Rough figures, taken from calculations and perturbed at random.

Estimated binding energy of the complex (positive if bound) for neutral defects for a phosphorus-on-silicon substitution complexed with a nitrogen-on-oxygen substitution (P(Si)–N(O)) in zircon-type hafnium silicate (approximate DFT-HSE06): about 5.12 eV.
Within approximate DFT-HSE06, the binding energy of the complex (positive if bound) for neutral defects for a tin-on-gallium substitution complexed with antisite arsenic on the gallium sublattice (Sn(Ga)–As(Ga)) in zinc blende gallium arsenide (No. 216) comes to 0.2 eV.
The approximate DFT-HSE06 prediction for the binding energy of the complex (positive if bound) for neutral defects of Be on B's site next to Be on B's site in cubic BAs (F-43m) is about -0.16 eV.
Entry for Na on Zn's site next to a vacancy of S in zinc-blende ZnS (F-43m): approximate DFT-HSE06 binding energy of the complex (positive if bound) for neutral defects = 2.6 eV.
The binding energy of the complex (positive if bound) for neutral defects obtained with approximate DFT-HSE06 for fluorine at an interstitial site complexed with an yttrium-on-zirconium substitution (F(i)–Y(Zr)) in monoclinic zirconia (remark: Y_Zr–F_i(0) can rearrange into a lower defect; the host may rearrange around Y_Zr–F_i(0); Y_Zr–F_i can rearrange into a lower defect; the host may rearrange around F_i(0); F_i can rearrange into a lower defect) is 2.02 eV.
Density functional theory with approximate DFT-HSE06 puts the binding energy of the complex (positive if bound) for neutral defects for cobalt at an interstitial site complexed with substitutional tin (Co(i)–Sn(Si)) in diamond cubic silicon (No. 227) at -0.39 eV.
For the binding energy of the complex (positive if bound) for neutral defects for O on P's site next to Si on In's site in zinc-blende InP (F-43m), the approximate DFT-HSE06 value is 1.64 eV.
Note on a boron monovacancy complexed with a sulfur-on-nitrogen substitution (V(B)–S(N)) in boron nitride (BN) (No. 216) (remark: S_N–v_B(0) has rearranged away from the named sites): binding energy of the complex (positive if bound) for neutral defects with approximate DFT-HSE06 is 7.72 eV.
With exchange and correlation described by approximate DFT-HSE06, the binding energy of the complex (positive if bound) for neutral defects for substitutional arsenic complexed with substitutional aluminum (As(Ge)–Al(Ge)) in diamond-cubic germanium (No. 227) is 1.28 eV.
Within the approximate DFT-HSE06 approximation, the binding energy of the complex (positive if bound) for neutral defects for N on C's site next to P on Si's site in 3C-SiC (F-43m) takes the value -0.49 eV.
Q: What is the approximate DFT-HSE06 binding energy of the complex (positive if bound) for neutral defects for a selenium-on-phosphorus substitution complexed with an oxygen-on-phosphorus substitution (Se(P)–O(P)) in cubic indium phosphide (No. 216) (remark: the host may rearrange around O_P–Se_P(0))? A: about 0.54 eV.
For a hafnium-on-yttrium substitution complexed with an aluminum-on-yttrium substitution (Hf(Y)–Al(Y)) in cubic yttrium oxide, we find the approximate DFT-HSE06 binding energy of the complex (positive if bound) for neutral defects to be 0.73 eV.
Note on a sodium-on-cadmium substitution complexed with a silver-on-cadmium substitution (Na(Cd)–Ag(Cd)) in zinc blende cadmium telluride: binding energy of the complex (positive if bound) for neutral defects with approximate DFT-HSE06 is about 0.80 eV.
